Estimates from a network trained on simulations for real and hypothetical materials (not calculations)

ML-HSE06 run on Mg3S4I2 (No. 15) finished: high-frequency dielectric constant = 4.71
ML-r²SCAN+rVV10 run on PrCd(110) grown on ZnGa2Se4(100) (remark: this method failed a lab check) finished: work of separation (WoS) = 1.52 J/m2
ML-PBEsol with spin–orbit coupling run on Ga2Zn21TaY7C7 (No. 160) finished: electron-phonon resistivity at 300 K = 50 uOhm cm
ML-r2SCAN run on W2Mo3ReC8 (No. 38), neutral missing C atom (VC), C-rich regime finished: defect formation energy = 1.87 eV
ML-HSE06 with spin–orbit coupling run on interface of AlSb with In0.5Al0.5As0.375P0.625, coherently strained to (001)-oriented In0.125Ga0.875As (remark: this method failed a lab check) finished: VBO (first layer − the second layer) = 1.18 eV
an ML model of a dielectric-dependent hybrid with spin–orbit coupling run on interface of BaxSr1−xZrO3 (x = 0.5) with KNbO3, coherently strained to (001)-oriented SrTiO3 (remark: this method failed a lab check) finished: CBO (second layer − the first layer) = -2.30 eV
ML-r2SCAN run on Hf2TaN2 (C2/c), (10-1) surface finished: work function = 3.07 eV
ML-r²SCAN+rVV10 with HSE06 band edges run on La(111)/ThO2(110) finished: electron barrier height = 1.65 eV